# Output of a DFT surrogate for known or invented materials (not simulated directly)

[ML-r²SCAN] Rb8Mg9Ga6SiP16 [#1]: ion-clamped dielectric constant (r²SCAN) = 6.4
[ML-r²SCAN] delafossite-type CuNdO2: high-frequency dielectric constant = 4.7
[ML-HSE06] SrCaAl4O8 [#1]: high-frequency dielectric constant = 2.7
[ML-r²SCAN] Ca2GdSbSe3O3 [#7]: high-frequency dielectric constant = 6.0
[ML-r²SCAN] Na2TiF6 [#186]: high-frequency dielectric constant = 2.1
[ML-r2SCAN and r2SCAN+rVV10] Ba6FeSe5 [#58]: high-frequency dielectric constant = 6.1
[ML-r2SCANh] Ce3NbO4S3 [Cc]: high-frequency dielectric constant = 5.6
[ML-HSE06] Cd2TeS [Cm]: high-frequency dielectric constant = 6.3
[ML-HSE06] ScBiO4 [#13]: high-frequency dielectric constant = 4.9
[ML-r²SCAN] Cu3PS4 [#121]: high-frequency dielectric constant = 9
[ML-r²SCAN] Mg5Si2N6 [#15]: ion-clamped dielectric constant (r²SCAN) = 4.3
[ML-r²SCAN] AgZn2AlO4 [I-42m]: high-frequency dielectric constant = 4.2
[ML-r²SCAN] CsTeO2(NO3)3 [#5]: high-frequency dielectric constant = 2.6
[ML-HSE06] K5Mg3VBi4SbS14 [#1]: high-frequency dielectric constant = 5.6
[ML-r²SCAN] Sr8LiMg7GaF34 [#2]: high-frequency dielectric constant = 2.1
[ML-r2SCAN and HSE06] Gd2ZrO5 [#63]: high-frequency dielectric constant = 3.6